Estimated by a model fitted to DFT

Formula  Symmetry  Case  Functional  Result
rhombohedral LaAlO3  -  interstitially diffusing Co, q = +1  ML-predicted r2SCAN  hopping barrier for long-range diffusion 2.19 eV
SiC  F-43m  Ca on the C site paired with a C vacancy in the 0 charge state, 3C  surrogate r2SCAN  kinetic barrier to long-range diffusion 4.53 eV